Estimates, from a fitted model

For each compound: ML-estimated band gap energy [electron-volts]; ML-estimated formation energy [eV atom⁻¹]; ML-estimated Debye temperature θ_D [kelvin]
CdSb₂H₂Se₃ is 1.37 -0.19 170
Zn3Hg3PS4Br7 is 2.75 -0.71 140
strontium manganese tungsten oxide (Sr₅Mn₄WO₁₅) is 1.37 -2.66 470
iridium ruthenium selenide (Ir₀.₅₃₆Ru₀.₁₃₄Se₂) is 0.69 -0.38 250
Y3TiP3O14 is 3.86 -3.29 540
CsCd4In5S12 is 2.40 -0.83 210
Cd0.85Co0.15Cl2 is 4.26 -1.26 190
Bi2PtO5 is 1.60 -1.03 260
Ag₂S₄GeZn is 2.54 -0.49 250
hafnium oxide (HfO₅) is 3.23 -1.85 310
lithium sodium oxide (Li₁.₄Na₀.₆O) is 5.89 -1.88 730
indium gallium arsenide (In₀.₆₇Ga₀.₃₃As) is 0.61 -0.32 260
Si₀.₂Ge₀.₈O₂ is 5.52 -2.20 420
Er6Cu2S7O20 is 2.81 -2.42 360
LaGdSbBrO₄ is 2.69 -2.88 290
Cu₂PS₃ is 2.33 -0.33 310